Estimated by a model fitted to DFT

{"formula": "Hf₃AlN (001)/Pd₂Si (0001) interface", "xc": "ML-r2SCAN+rVV10", "work of interfacial separation [J/m2]": 3.68}
{"formula": "Ga₄GeO₈ (001)/Ba₂ZrO₄ (110) interface", "xc": "ML-r2SCAN+rVV10", "work of interfacial separation [J/m2]": 1.43}
{"formula": "NaNO₃ (101̄1)/AlPO₄ (101̄0) interface", "xc": "ML-r2SCAN+rVV10", "work of interfacial separation [J/m2]": 0.87}
{"formula": "IrGe₄ (101̄1)/Ti₈C₅ (011̄2) interface", "xc": "ML-r2SCAN+rVV10", "work of interfacial separation [J/m2]": 2.85}
{"formula": "Ag₂F (011̄1)/ZrIr₃ (100) interface", "xc": "ML-r2SCAN+rVV10", "work of interfacial separation [J/m2]": 3.06}
{"formula": "Ta (110)/litharge-type SnO (001) interface", "xc": "ML-r2SCAN+rVV10", "remark": "this method failed a lab check: a work of adhesion's change between two substrates", "work of separation (WoS) [J/m2]": 1.62}
{"formula": "P212121 BeO2H2(001) on R-3m BaTiF6(11-20)", "xc": "ML-r2SCAN+rVV10", "work of interfacial separation [J/m2]": 0.54}
{"formula": "Mg₃NF₃ (100)/YF₃ (010) interface", "xc": "ML-r2SCAN+rVV10", "work of interfacial separation [J/m2]": 0.63}
{"formula": "FeNi₃ (110)/Ni₃Si (110) interface", "xc": "ML-r2SCAN+rVV10", "work of interfacial separation [J/m2]": 6.05}
{"formula": "Cu (111)/rock salt-type NbC (110) interface", "xc": "ML-r2SCAN+rVV10", "remark": "this method has passed no lab check, and failed one on pairs that react", "work of separation (WoS) [J/m2]": 3.38}
{"formula": "Be (0001)/Si-terminated X1 oxyorthosilicate-type La₂SiO₅ (010) interface", "xc": "ML-r2SCAN+rVV10", "remark": "this method failed a lab check: a work of adhesion's change between two substrates", "work of separation (WoS) [J/m2]": 0.77}
{"formula": "I4/mmm ZrH2(101) on F-43m BAs(111)A", "xc": "ML-r2SCAN+rVV10", "remark": "this method failed a lab check: work of separation", "work of interfacial separation [J/m2]": 2.82}
{"formula": "P4/mmm CuAu(110) on Pm-3m Ti3InN(100)", "xc": "ML-r2SCAN+rVV10", "work of interfacial separation [J/m2]": 2.98}
{"formula": "Bi(0001) on V-ended SrVO3(001) (cubic perovskite structure)", "xc": "ML-r2SCAN+rVV10", "remark": "this method has passed no lab check, and failed one on pairs that react", "work of separation (WoS) [J/m2]": 0.57}
{"formula": "HfRu (110)/c-BN (110) interface", "xc": "ML-r2SCAN+rVV10", "remark": "this method failed a lab check: work of separation", "work of interfacial separation [J/m2]": 2.86}
{"formula": "Sb (0001)/Ag₃AsS₄ (010) interface", "xc": "ML-r2SCAN+rVV10", "remark": "this method failed a lab check: work of separation", "work of interfacial separation [J/m2]": 0.38}
{"formula": "Tl(0001) on AlN(10−10) (wurtzite structure)", "xc": "ML-r2SCAN+rVV10", "remark": "this method failed its lab check", "work of separation (WoS) [J/m2]": 0.95}
{"formula": "YScO₃ (001)/NaLuS₂ (101̄4) interface", "xc": "ML-r2SCAN+rVV10", "work of interfacial separation [J/m2]": 1.07}
{"formula": "BaNb₄O₆ (001)/Ir (100) interface", "xc": "ML-r2SCAN+rVV10", "work of interfacial separation [J/m2]": 2.65}
{"formula": "Os(0001) on Li2CO3(001) (zabuyelite structure)", "xc": "ML-r2SCAN+rVV10", "remark": "this method failed a lab check: a work of adhesion's change between two substrates", "work of separation (WoS) [J/m2]": 0.46}
{"formula": "IrSi (101)/FeCo (110) interface", "xc": "ML-r2SCAN+rVV10", "work of interfacial separation [J/m2]": 4.06}
{"formula": "V(110) on AlN(11−20) (wurtzite structure)", "xc": "ML-r2SCAN+rVV10", "remark": "this method failed its lab check", "work of separation (WoS) [J/m2]": 2.96}
{"formula": "Nb₂GaC (0001)/Sm₂O₂S (0001) interface", "xc": "ML-r2SCAN+rVV10", "remark": "this method failed a lab check: work of separation", "work of interfacial separation [J/m2]": 2.56}
{"formula": "NbSi₂ (101̄0)/NdPt₂ (110) interface", "xc": "ML-r2SCAN+rVV10", "work of interfacial separation [J/m2]": 3.69}
{"formula": "TaNi₂ (001)/TbHg (110) interface", "xc": "ML-r2SCAN+rVV10", "work of interfacial separation [J/m2]": 3.26}
{"formula": "P41212 Ti5Si4(001) on I-42d AgInTe2(001)", "xc": "ML-r2SCAN+rVV10", "remark": "this method failed a lab check: work of separation", "work of interfacial separation [J/m2]": 2.39}
{"formula": "P6/mmm SrPd5(11-21) on Im-3m W(110)", "xc": "ML-r2SCAN+rVV10", "work of interfacial separation [J/m2]": 4.02}
{"formula": "NbIr (110)/NaN₃ (112̄0) interface", "xc": "ML-r2SCAN+rVV10", "remark": "this method failed a lab check: work of separation", "work of interfacial separation [J/m2]": 1.34}
{"formula": "LaMg₃ (111)/TiB₂ (0001) interface", "xc": "ML-r2SCAN+rVV10", "work of interfacial separation [J/m2]": 4.05}
{"formula": "SrZn₂As₂ (0001)/Si₂N₂O (110) interface", "xc": "ML-r2SCAN+rVV10", "work of interfacial separation [J/m2]": 1.3}
{"formula": "Ti₂GaN (0001)/RuAl (100) interface", "xc": "ML-r2SCAN+rVV10", "work of interfacial separation [J/m2]": 6.12}
{"formula": "Nb (110)/orthorhombic perovskite-type NaTaO₃ (010) interface", "xc": "ML-r2SCAN+rVV10", "remark": "this method failed a lab check: a work of adhesion's change between two substrates", "work of separation (WoS) [J/m2]": 1.07}